Task: estimate the ML-r2SCAN+rVV10 with HSE06 band edges result for BaS(100) (Fm-3m) contacted by Pd(111) (Fm-3m) (remark: this method failed a lab check).
Answer: electron barrier height 1.0 eV

Q: What does ML-r2SCAN+rVV10 with HSE06 band edges give for BaSnF6(11-20) (R-3) contacted by Ta2C(0001) (P-3m1) (remark: this method failed a lab check)?
A: The electron barrier height is 0.8 eV.

Q: What does ML-r2SCAN+rVV10 with HSE06 band edges give for WSe2(0001) (P6_3/mmc) contacted by WN(0001) (P-6m2) (remark: this method failed a lab check)?
A: The electron barrier height is 0.7 eV.

Q: What does ML-r2SCAN+rVV10 with HSE06 band edges give for I41md NbP(001) on Cc Cu2SnS3(010) (remark: this method failed a lab check)?
A: The electron barrier height is 0.0 eV.